These notes report only estimates from a machine-learned model of what the named methods would give, not calculations or measurements. Some random noise has been added.

This section concerns Ag(001) on Ti-ended 211 MAX-type Ti2SC(0001) with Mg at an areal density of 9.4 nm^-2 between them (remark: not checked against measurements), whose work of separation (relaxed, with the impurity staying on whichever surface gives the lower energy) in estimated r2SCAN is 1.9 J/m2.
Density functional theory with estimated r2SCAN+rVV10 puts the work of separation after relaxation for the Cr(110)/Pb-ended PbTiO3(100) (tetragonal perovskite structure) interface after the addition of 13.3 O atoms per square nanometre (remark: this method failed a lab check: a work of adhesion's change between two substrates) at 0.7 J/m².
The impurity-modified work of separation for the Au(111)/HfN(110) (rock salt structure) interface after the addition of an amount of Cl equivalent to 1/2 ML (remark: this method has passed no lab check, and failed one on pairs that react), according to estimated r2SCAN+rVV10, is about 0.2 J/m².
Estimated r2SCAN+rVV10 | Tl(0001) in contact with rock salt-type TaC(001) across an interface containing 3.0e14 atoms/cm² of F (remark: this method has passed no lab check, and failed one on pairs that react) | work of separation (relaxed separated slabs minus the joined interface, per unit area, with the impurity on its preferred side) | 0.9 J/m²
